Machine-learned estimates follow: all values approximate what the named method would give, and none is a calculation or measurement. Some random noise has been added.

For the first-neighbour pair formed by the Li interstitial and a substitutional Be atom in Si, ML-predicted HSE06 gives the complex binding energy (sum of the two neutral formation energies minus that of the neutral pair) as 1.8 eV.
Q: What is the ML-predicted r2SCAN segregation energy (dopant energy at the best interface site minus that inside the semiconductor) for the Li/Si(111) interface with N at a site normally held by Si (remark: an idealized interface)? A: -3.1 eV.
If ML-predicted r2SCAN+rVV10 is used for the Pt(001)/orthorhombic perovskite-type SrHfO3(001) interface after the addition of 10.6 atoms/nm² of C (remark: this method failed a lab check: a work of adhesion's change between two substrates), the resulting work of separation is 2.06 J/m2.
Applied to the first-neighbour pair formed by a single B interstitial and one O atom in place of a host As atom in BAs (F-43m), ML-predicted HSE06 gives the binding energy (cost of moving the two defects far apart, all species neutral) as 4.4 eV.
Note that the ML-predicted HSE06 binding energy (energy released when two neutral defects form a neutral pair) for the nearest-neighbour configuration of Cu occupying one Si site and the Nb interstitial in SiGe, ordered as zinc blende (the real alloy is random) is 2.37 eV.
The ML-predicted HSE06 pair binding energy (energy of the isolated neutral defects minus that of the neutral pair) for the first-neighbour pair formed by one C atom in an interstitial position and H at an interstitial site in bulk hexagonal BN is 5.09 eV.
Note on the Nb_i defect with S substituting for Te as its nearest neighbour in CdTe: neutral binding energy (referenced to the two isolated neutral defects, positive if pairing is favoured) with ML-predicted HSE06 is about 0.71 eV.
If you need the segregation energy (final minus initial energy as the dopant leaves the semiconductor interior for the best interface site) for C on the Si sublattice where amorphous Al0.6Si0.4O1.7 meets Si(001) (remark: an idealized interface; a learned potential made the glass), ML-predicted r2SCAN gives -0.7 eV.
We report the ML-predicted HSE06 pair stabilization energy (energy saved by combining two neutral defects into a neutral complex) for an interstitial Ag atom next to the H interstitial in zinc-blende ZnTe as 1.2 eV.
Based on ML-predicted HSE06, the complex binding energy (sum of the two neutral formation energies minus that of the neutral pair) for a pair of adjacent defects in ZnTe comprising one Na atom in an interstitial position and substitutional Se on the Te site is estimated at 0.4 eV.
Applied to the Na-on-Ge substitution in the first coordination shell of Fe occupying one Si site in SiGe (remark: all defects neutral), ML-predicted HSE06 gives the pair binding energy as about 1.8 eV.
Next is the CoSi2/SiGe(110) interface with a single Sc interstitial (remark: an idealized interface), where ML-predicted r2SCAN puts the interface segregation energy at about -2.63 eV.
